Calculated results with some random noise added

crystal & symmetry & case & functional & remark & result \\
\hline
beta-gallium sesquioxide & - & Ge-S pair (Ge$_{Ga}$–S$_{O}$) & approximate HSE06 & - & E$_{b}$ ((Ge$_{Ga}$–S$_{O}$)$^{+}$ formed from Ge$_{Ga}^{+}$ + S$_{O}^{0}$, energy released on pairing) -0.54 eV \\
anatase (titanium(IV) oxide) & - & N-vacancy pair (N$_{O}$–Va$_{O}$) & approximate HSE06 & N_O–v_O(+1) is lower with its parts further apart; a level of N_O–v_O may be missing & E$_{b}$ ((N$_{O}$–Va$_{O}$)$^{+}$ formed from N$_{O}^{-}$ + Va$_{O}^{2+}$, energy released on pairing) 0.01 eV \\
cubic scandium sesquioxide & - & Si-vacancy pair (Si$_{Sc}$–Va$_{O}$) & approximate HSE06 & - & E$_{b}$ ((Si$_{Sc}$–Va$_{O}$)$^{+}$ formed from Si$_{Sc}^{+}$ + Va$_{O}^{0}$, energy released on pairing) 0.42 eV \\
alpha-quartz silicon(IV) oxide & - & N-H pair (N$_{O}$–H$_{i}$) & approximate HSE06 & - & E$_{b}$ ((N$_{O}$–H$_{i}$)$^{0}$ formed from N$_{O}^{-}$ + H$_{i}^{+}$, energy released on pairing) 3.52 eV \\
ZnO (zinc monoxide) & - & Si-vacancy pair (Si$_{Zn}$–Va$_{Zn}$) & approximate HSE06 & - & E$_{b}$ (neutral pair from neutral constituents, energy released on pairing) 5.45 eV \\
4H-carborundum & - & S-Si pair (S$_{C}$–Si$_{C}$) & approximate HSE06 & - & E$_{b}$ ((S$_{C}$–Si$_{C}$)$^{0}$ formed from S$_{C}^{0}$ + Si$_{C}^{0}$, energy released on pairing) -0.22 eV \\
α-aluminum(III) oxide & - & substitutional Ga on the Al site & approximate HSE06 & some electrons of Ga_Al(-2) may be the host's own & ε(0/2-) − E$_{v}$ 7 eV \\
h-boron nitride & P6$_{3}$/mmc, #194 & Al-Mg pair (Al$_{B}$–Mg$_{B}$) & approximate HSE06 & Al_B–Mg_B(-1) is lower with its parts further apart & E$_{b}$ ((Al$_{B}$–Mg$_{B}$)$^{-}$ formed from Al$_{B}^{0}$ + Mg$_{B}^{-}$, energy released on pairing) 1.24 eV \\
GaP (gallium monophosphide) & - & Cd-Zn pair (Cd$_{Ga}$–Zn$_{Ga}$) & approximate HSE06 & - & acceptor ionization energy (0/-) -0.18 eV \\
zinc-blende InP & F-43m & Be on In's site next to S on P's site & approximate HSE06 & - & E$_{b}$ (E$_{F}$ at the VBM, energy released on pairing) 0.58 eV \\
Si (elemental silicon) & - & Sn-Ni pair (Sn$_{Si}$–Ni$_{i}$) & approximate HSE06 & Sn_Si–Ni_i(0) is lower with its parts further apart & E$_{b}$ (E$_{F}$ at the CBM, energy released on pairing) -0.1 eV \\
alpha-quartz GeO2 & P3121 & Si on Ge's site next to a vacancy of Ge & approximate HSE06 & Si_Ge–v_Ge(0) has rearranged away from the named sites; the host may rearrange around Si_Ge–v_Ge(0); Si_Ge–v_Ge can rearrange into a lower defect; v_Ge can rearrange into a lower defect & E$_{b}$ (Fermi level at the host's own trapped hole's level, energy released on pairing) 0.68 eV \\
cubic yttrium sesquioxide & - & Al-Ca pair (Al$_{Y}$–Ca$_{Y}$) & approximate HSE06 & the host may rearrange around Al_Y–Ca_Y(+1); the host may rearrange around Ca_Y(+1) & E$_{b}$ (Fermi level at the host's own trapped hole's level, energy released on pairing) 0.01 eV \\
fluorite-type calcium difluoride & Fm$\bar{3}$m, #225 & interstitial Ge (Ge$_{i}$) diffusion, q=0 & approximate r2SCAN & - & migration barrier in all three dimensions 0.53 eV \\
2H-tungsten(IV) sulfide & P6$_{3}$/mmc, #194 & O-vacancy pair (O$_{S}$–Va$_{W}$) & approximate HSE06 & - & E$_{b}$ ((O$_{S}$–Va$_{W}$)$^{2-}$ formed from O$_{S}^{0}$ + Va$_{W}^{2-}$, energy released on pairing) 0.71 eV \\
InGaZnO$_{4}$ (indium gallium zinc oxide) & P2/m, #10 & vacancy-H pair (Va$_{Zn}$–H$_{i}$), chemically ordered alloy & approximate HSE06 & the host may rearrange around v_Zn(0) & E$_{b}$ (neutral pair from neutral constituents, energy released on pairing) 3.68 eV \\